Machine-learning estimates, not calculations

compound, space group, case, functional, remark, result
theta-Al2O3, C2/m, La_Al-Sc_Al pair, surrogate HSE06, -, binding energy (positive if they attract) (between neutral defects) 0.09 eV
"crystalline InGaZnO4, with Ga and Zn ordered in rows", -, interstitial cobalt paired with a N_i interstitial, ML-HSE06, -, binding energy (positive if they attract) (Co_i(+2) + N_i(0) → Co_i–N_i(+2)) 0.76 eV
4H-SiC, P63mc, Y_Si-C_i complex, estimated HSE06, shallow levels aren't counted, 0/-1 charge-state transition energy above the VBM 2.07 eV
alpha-SnO, P4/nmm, nearest-neighbour pair of substitutional Ta on the Sn site and the As_O substitutional defect, ML-predicted HSE06, -, charge-neutral pair binding energy 1.09 eV
zinc-blende BAs, -, Ca substituting for B and one Zr atom in place of a host B atom on neighbouring sites, ML-estimated HSE06, shallow levels aren't counted, transition level above valence band (+2/+1) 0.07 eV
"Hf0.5Zr0.5O2 in hafnia's polar orthorhombic form, with Hf and Zr in alternate (001) planes", -, P_Hf-H_i pair, surrogate HSE06, -, complex binding energy with E_F at mid-gap 0.57 eV
diamond cubic Si, Fd-3m, Zn_Si-Fe_i pair, estimated HSE06, -, pair binding energy at total charge 0 1.3 eV
monoclinic ZrO2, -, F_i interstitial next to an O_i interstitial, estimated HSE06, -, reaction energy gain for F_i(-1) + O_i(0) → F_i–O_i(-1) 0.32 eV
La2O3, P-3m1, "P_O–V_O complex with charge -1, hexagonal", ML-predicted r2SCAN, -, migration barrier 2.61 eV
AlN, -, "Ag interstitial with charge +2, wurtzite", estimated r2SCAN, -, migration enthalpy 1 eV
"In0.5Ga0.5As, with In and Ga in alternate (001) planes (the real alloy is mostly random)", -, substitutional P on the In site immediately neighbouring a vacancy left by a missing As atom, ML-estimated HSE06, -, energy gain upon P_In(0) + v_As(+1) → P_In–v_As(+1) 0.71 eV
monoclinic HfO2, P21/c, interstitial Cu next to a K interstitial, ML-HSE06, shallow levels aren't counted, "+2/0 level, VBM-referenced 4.53 eV"